Task: estimate the ML-r2SCAN+rVV10 result for amorphous Sb16Ti3Se81 (remark: a learned potential made the glass).
Answer: mass density ρm 4.65 g/cc

Task: estimate the ML-r2SCAN+rVV10 result for amorphous 73.3SiO2·22SnO2·4.7P2O5 (remark: a learned potential made the glass).
Answer: mass density ρm 3.00 g/cc

Q: What does ML-r2SCAN+rVV10 give for amorphous Al51Ba33Si13Ta3 oxynitride with 36% N (remark: a learned potential made the glass)?
A: The mass density ρm is 4.28 g/cc.

Task: estimate the ML-r2SCAN+rVV10 result for amorphous Al0.48B0.35Sc0.17O1.167N0.222 (remark: a learned potential made the glass).
Answer: mass density ρm 2.90 g/cc

Task: estimate the ML-DFT-r2SCAN result for amorphous Zr44Mo46Nb10 (remark: a learned potential made the glass).
Answer: mass density ρm 8.05 g/cc

Task: estimate the ML-r2SCAN+rVV10 result for amorphous 44.1ZnO·35.5WO3·7.5In2O3·12.9ZrO2 (remark: a learned potential made the glass).
Answer: mass density ρm 6.16 g/cc

Task: estimate the ML-r2SCAN+rVV10 result for amorphous 40.5WO3·15.6Y2O3·23.1HfO2·20.8ZrO2 (remark: a learned potential made the glass).
Answer: mass density ρm 6.48 g/cc

Q: What does ML-r2SCAN+rVV10 give for amorphous Ge28Te50S22 (remark: a learned potential made the glass)?
A: The mass density ρm is 4.69 g/cc.

Task: estimate the ML-r2SCAN+rVV10 result for amorphous 55Al2O3·41.9SiO2·3.1CaO (remark: a learned potential made the glass).
Answer: mass density ρm 2.90 g/cc

Q: What does ML-r2SCAN+rVV10 give for amorphous Ge8Sb14Te20Se58 (remark: a learned potential made the glass)?
A: The mass density ρm is 4.94 g/cc.

Task: estimate the ML-r2SCAN+rVV10 result for amorphous 76.5HfO2·23.5B2O3 (remark: a learned potential made the glass).
Answer: mass density ρm 7.15 g/cc

Task: estimate the ML-r2SCAN+rVV10 result for amorphous 72.6SiO2·23.6B2O3·3.8Nb2O5 (remark: a learned potential made the glass).
Answer: mass density ρm 2.23 g/cc

Task: estimate the ML-r2SCAN+rVV10 result for amorphous Se76Ba14Sr10 oxynitride with 13% N (remark: a learned potential made the glass).
Answer: mass density ρm 4.39 g/cc

Q: What does ML-r2SCAN+rVV10 give for amorphous Si71P29 oxynitride with 50% N (remark: a learned potential made the glass)?
A: The mass density ρm is 2.77 g/cc.

Task: estimate the ML-r2SCAN+rVV10 result for amorphous 51MgO·49SiO2 (remark: a learned potential made the glass).
Answer: mass density ρm 2.76 g/cc

Task: estimate the ML-r2SCAN+rVV10 result for amorphous Si18Te39Se43 (remark: a learned potential made the glass).
Answer: mass density ρm 4.41 g/cc